Output of a DFT surrogate for real and hypothetical materials (not calculations)

ML-r2SCAN gives Ti3Ni on HfO2, with 2 O/nm² at the interface (remark: a learned potential made the glass) a unrelaxed work of separation of 3.94 J/m². ML-r2SCAN gives Au3Ag on ZrO2 (remark: a learned potential made the glass) a unrelaxed work of separation of 0.57 J/m². ML-r2SCAN predicts that PdPt on amorphous HfSiO4 (remark: a learned potential made the glass) has a unrelaxed work of separation of 0.71 J/m². ML-r2SCAN gives crystalline WZn on amorphous Al2O3 (remark: a learned potential made the glass) a unrelaxed work of separation of 2.05 J/m². ML-r2SCAN gives Sr3W on amorphous ZrO2 with 4.5 O/nm² between them (remark: a learned potential made the glass) a unrelaxed work of separation of 3.24 J/m². ML-r2SCAN predicts that crystalline MoN on HfSiO4 (remark: a learned potential made the glass) has a unrelaxed work of separation of 1.39 J/m². ML-r2SCAN gives crystalline NbZr on ZrO2 (remark: a learned potential made the glass) a unrelaxed work of separation of 3.96 J/m². ML-r2SCAN predicts that crystalline VN on ZrO2 (remark: a learned potential made the glass) has a unrelaxed work of separation of 1.98 J/m². ML-r2SCAN gives FeIr on ZrO2 (remark: a learned potential made the glass) a unrelaxed work of separation of 2.20 J/m². ML-r2SCAN gives Zn3Mn on amorphous Al2O3 with 7 O/nm² between them (remark: a learned potential made the glass) a unrelaxed work of separation of 2.59 J/m². ML-r2SCAN predicts that crystalline Ti3Mg on HfO2 (remark: a learned potential made the glass) has a unrelaxed work of separation of 3.86 J/m². ML-r2SCAN gives Re3La on amorphous Al2O3 (remark: a learned potential made the glass) a unrelaxed work of separation of 2.29 J/m². ML-r2SCAN predicts that Zr3Cd on Al2O3, with 7 O/nm² at the interface (remark: a learned potential made the glass) has a unrelaxed work of separation of 2.56 J/m². ML-r2SCAN gives Mg3Be on amorphous HfO2 (remark: a learned potential made the glass) a unrelaxed work of separation of 2.03 J/m². ML-r2SCAN predicts that Ir3Fe on SiO2 (remark: a learned potential made the glass) has a unrelaxed work of separation of 0.71 J/m². ML-r2SCAN predicts that Mg3Mo on Al2O3 (remark: a learned potential made the glass) has a unrelaxed work of separation of 1.62 J/m². ML-r2SCAN gives crystalline NbC on amorphous SiO2 (remark: a learned potential made the glass) a unrelaxed work of separation of 0.87 J/m². ML-r2SCAN gives Au3Ba on amorphous SiO2 (remark: a learned potential made the glass) a unrelaxed work of separation of 1.19 J/m². ML-r2SCAN predicts that Ru3Os on ZrO2 (remark: a learned potential made the glass) has a unrelaxed work of separation of 2.15 J/m². ML-r2SCAN predicts that LuTa on HfO2 (remark: a learned potential made the glass) has a unrelaxed work of separation of 3.68 J/m². ML-r2SCAN gives SiNb on HfSiO4, with 7 O/nm² at the interface (remark: a learned potential made the glass) a unrelaxed work of separation of 1.55 J/m². ML-r2SCAN predicts that AgHf on Al2O3 (remark: a learned potential made the glass) has a unrelaxed work of separation of 1.52 J/m². ML-r2SCAN gives Ti3Nb on Al2O3 (remark: a learned potential made the glass) a unrelaxed work of separation of 3.92 J/m². ML-r2SCAN gives IrV on Al2O3 (remark: a learned potential made the glass) a unrelaxed work of separation of 2.50 J/m². ML-r2SCAN predicts that crystalline Hf3PtC4 on HfO2 (remark: a learned potential made the glass) has a unrelaxed work of separation of 2.04 J/m². ML-r2SCAN predicts that MoRu on HfSiO4 (remark: a learned potential made the glass) has a unrelaxed work of separation of 1.51 J/m². ML-r2SCAN predicts that IrRh on ZrO2 (remark: a learned potential made the glass) has a unrelaxed work of separation of 1.81 J/m². ML-r2SCAN predicts that crystalline NiZrN2 on HfO2 (remark: a learned potential made the glass) has a unrelaxed work of separation of 2.18 J/m². ML-r2SCAN gives Nb3Ru on ZrO2, with 7 O/nm² at the interface (remark: a learned potential made the glass) a unrelaxed work of separation of 3.19 J/m². ML-r2SCAN gives Tl3Ni on ZrO2 (remark: a learned potential made the glass) a unrelaxed work of separation of 0.31 J/m². ML-r2SCAN gives largely disordered La on HfSiO4 (remark: a learned potential made the glass) a unrelaxed work of separation of 3.18 J/m². ML-r2SCAN gives Ba3Ga on amorphous HfSiO4 (remark: a learned potential made the glass) a unrelaxed work of separation of 2.46 J/m².